Machine-learning estimates, not calculations

P-3m1 MgI2(0001) on Fm-3m Cs2SnCl6(111); ML-predicted r2SCAN+rVV10; work of separation: 0.2 J m⁻²
C2/m Ga2O3(100) on I-42d AgGaTe2(103); ML-predicted r2SCAN+rVV10; work of separation: 0.4 J m⁻²
hexagonal Tc(0001)/orthorhombic Sr3As4(010) stack; ML-predicted r2SCAN+rVV10 (remark: this method failed a lab check: work of separation); work of separation: 2.2 J m⁻²
cubic TmAu(111)/monoclinic MoO2(100) stack; ML-predicted r2SCAN+rVV10; work of separation: 2.6 J m⁻²
orthorhombic Ti6Ge5(010)/orthorhombic SrSn(111) stack; ML-predicted r2SCAN+rVV10; work of separation: 1.5 J m⁻²
Fm-3m Co2MnSi(111) on Fm-3m Na2O(111); ML-predicted r2SCAN+rVV10 (remark: this method failed a lab check: work of separation); work of separation: 1.8 J m⁻²
tetragonal CaMoO4(101)/cubic Si(111) stack; ML-predicted r2SCAN+rVV10; work of separation: 1.2 J m⁻²
tetragonal Pt2Si(101)/orthorhombic PtGe(011) stack; ML-predicted r2SCAN+rVV10; work of separation: 2.1 J m⁻²
Si-ended A15-structured Mo3Si(110)–Pt(111) interface; ML-predicted r2SCAN+rVV10 (remark: this method has passed no lab check, and failed one on pairs that react); work of separation: 4.6 J m⁻²
cubic LaPt2(111)/cubic Si(110) stack; ML-predicted r2SCAN+rVV10 (remark: this method failed a lab check: work of separation); work of separation: 3 J m⁻²
delafossite PtCoO2(01-12)/tetragonal CuGaSe2(110) stack; ML-predicted r2SCAN+rVV10 (remark: this method failed a lab check: work of separation); work of separation: 0.8 J m⁻²
tetragonal Ba2Nb5O9(001)/face-centered cubic Au(111) stack; ML-predicted r2SCAN+rVV10; work of separation: 1.6 J m⁻²
cubic BaMoO3(100)/face-centered cubic Al(111) stack; ML-predicted r2SCAN+rVV10; work of separation: 2 J m⁻²
Fm-3m Al(110) on R-3 CaSnO3(01-12); ML-predicted r2SCAN+rVV10 (remark: this method failed a lab check: work of separation); work of separation: 1.6 J m⁻²
orthorhombic Pt2Ge3(100)/orthorhombic BaPdS2(110) stack; ML-predicted r2SCAN+rVV10 (remark: this method failed a lab check: work of separation); work of separation: 1.1 J m⁻²
rhombohedral MgPSe3(0001)/orthorhombic AlTaO4(001) stack; ML-predicted r2SCAN+rVV10; work of separation: 0.3 J m⁻²
hexagonal Cd(0001)/Chevrel-phase Mo3Te4(10-11) stack; ML-predicted r2SCAN+rVV10; work of separation: 0.7 J m⁻²
R-3c IrF3(0001) on Pn-3m SiC2N4(111); ML-predicted r2SCAN+rVV10; work of separation: 1.6 J m⁻²
tetragonal TiGa3(112)/orthorhombic ZrPtGe(101) stack; ML-predicted r2SCAN+rVV10; work of separation: 2.8 J m⁻²
hexagonal WB2(10-12)/tetragonal Mo2N(001) stack; ML-predicted r2SCAN+rVV10; work of separation: 3.8 J m⁻²
rock-salt NbN(100)/rhombohedral In6WO12(12-3-1) stack; ML-predicted r2SCAN+rVV10 (remark: this method failed a lab check: work of separation); work of separation: 2.2 J m⁻²
Pm-3n V3Ge(100) on I4/mmm TiGa3(112); ML-predicted r2SCAN+rVV10; work of separation: 3.2 J m⁻²
TaN(10-10) (P-6m2)/tetragonal V8N(110) stack; ML-predicted r2SCAN+rVV10; work of separation: 4 J m⁻²
C11b TaNi2(110)/hexagonal Sm(0001) stack; ML-predicted r2SCAN+rVV10; work of separation: 3.3 J m⁻²